Estimates, from a fitted model

For each compound: ML-estimated volume per atom V₀ [Å³]; ML-estimated Young's modulus [GPa]; ML-estimated formation enthalpy [eV/atom]
Cs$_{0.4}$K$_{1.6}$S$_{5}$ | 27.8, 19, -0.72
Ca1 Fe1 Sn1 | 22.8, 80, -0.35
C6 Cl5 Cr1 F5 P5 | 20.6, 12, -0.71
C3 Ca3 O13 P1 Tb1 | 11.89, 100, -2.73
Al1 C10 F17 N1 Na1 | 13.01, 12, -1.66
Zr$_{2}$As$_{2}$Se$_{7.9}$Si$_{0.1}$SO$_{2}$H$_{12}$ | 17.44, 23, -0.62
Bi3 H13 Sr1 Y2 (P2$_{1}$/c) | 14.07, 45, -0.30
Ge4 Li4 Y3 | 19.00, 120, -0.74